| formula | symmetry | system | theory | remark | (+1/0) donor level above the valence band [eV] |
|---|---|---|---|---|---|
| H5C7N3 | P21/c | phosphorus at the nitrogen position (P(N)) | ML-r2SCAN with HSE06 band edges | further charges may be stable | 0.50 |
| stannite SnCdAg2S4 | - | indium at the cadmium position (In(Cd)) | ML-r2SCAN+rVV10 with HSE06 band edges | further charges may be stable | 1.27 |
| BaCu2O2 | I41/amd | Mn on Cu's site | ML-r2SCAN with HSE06 band edges | further charges may be stable | 1.86 |
| PtSr2O4 | I41/acd | missing oxygen atom (v(O)) | ML-DD-RSH-CAM | further charges may be stable | 1.27 |
| Gd4Si3S12 | R3c | missing sulfur atom (v(S)) | ML-DD-RSH-CAM | further charges may be stable | 2.16 |
| SnSr2 | Pnma | boron at the tin position (B(Sn)) | ML-r2SCAN with HSE06 band edges | further charges may be stable | 0.11 |
| ScNbO4 | C2/c | Sc vacancy | ML-HSE06 | further charges may be stable | 1.35 |
| HgCu2SiTe3S | Cm | zinc at the copper position (Zn(Cu)) | ML-r2SCAN+rVV10 with HSE06 band edges | further charges may be stable | 0.76 |
| PbTi2O6 | C2/m | N on O's site | ML-r2SCAN with HSE06 band edges | further charges may be stable | 1.44 |
| cadmium telluride | F-43m | tellurium-on-cadmium antisite (Te(Cd)) | ML-DD-RSH-CAM | further charges may be stable | 0.70 |
| foordite (tin niobate) | - | chlorine at the oxygen position (Cl(O)) | ML-HSE06 | further charges may be stable | 2.07 |
| Zn2BaAs2 | Pnma | missing arsenic atom (v(As)) | ML-DD-RSH-CAM | further charges may be stable | 0.63 |
| dicalcium hexaborate | P4bm | chlorine at the oxygen position (Cl(O)) | ML-r2SCAN with HSE06 band edges | further charges may be stable | 5.15 |
| ZnBa2Si2O7 | C2/c | tin at the zinc position (Sn(Zn)) | ML-r2SCAN with HSE06 band edges | further charges may be stable | 3.41 |
| lanthanum hafnate | Fd-3m | niobium at the hafnium position (Nb(Hf)) | ML-HSE06 | further charges may be stable | 4.15 |
| AlIn3O6 | R-3 | hydrogen interstitial (H(i)) | ML-DD-RSH-CAM | further charges may be stable | 4.51 |
| TaGaPbSrO6 | R3 | lithium at the strontium position (Li(Sr)) | ML-DD-RSH-CAM | further charges may be stable | 0.75 |
| Zn4Te3Se | P-43m | Al on Zn's site | ML-r2SCAN+rVV10 with HSE06 band edges | further charges may be stable | 2.07 |
| SrCa2Se3 | P-3m1 | Ir on Ca's site | ML-r2SCAN+rVV10 with HSE06 band edges | further charges may be stable | 0.72 |
| InRa2SbO6 | I4/m | missing indium atom (v(In)) | ML-HSE06 | further charges may be stable | 1.11 |
| tin dioxide | P42/mnm | fluorine at the oxygen position (F(O)) | ML-DD-RSH-CAM | further charges may be stable | 4.13 |
| NdLiP4N8 | Pnma | interstitial nitrogen (N(i)) | ML-HSE06 | further charges may be stable; 4f levels left out | 1.60 |
| orthorhombic silver aluminate | - | fluorine at the oxygen position (F(O)) | ML-r2SCAN with HSE06 band edges | further charges may be stable | 2.35 |
| BaAsSe3 | P21/c | S on Se's site | ML-HSE06 | further charges may be stable | 0.07 |